# A fitted model's guesses for materials that may not exist

ML-HSE06 hybrid DFT predicts that a N interstitial ($\mathrm{N_{i}}$) in Ca$_{2}$TaN$_{3}$ (calcium tantalum nitride) [No. 15] (remark: further charges may be stable) has a transition level above valence band (0/-1) of 1.79 eV.